# Neural-network predictions for possibly hypothetical materials (not calculations)

Task: estimate the ML-r2SCAN+rVV10 result for the Be(0001)/Ta2C(01−11) interface (remark: this method failed a lab check).
Answer: work of adhesion (at most twice the metal's surface energy) 3.43 J/m²

Q: What does ML-DFT (r2SCAN) give for SrZn12Fe2CuRh12 (space group Cmmm)?
A: The least unscreened plasma energy over polarisations is 2.74 eV.

Task: estimate the ML-DFT (r2SCAN) result for Y6LiAl2 intermetallic (space group P-62m).
Answer: mean sound speed 2.98 km/s

Q: What does ML-r2SCAN shifted to the HSE06 gap + SOC give for melilite-type Nd2Be2SiO7?
A: The birefringence at 589 nm is 0.034.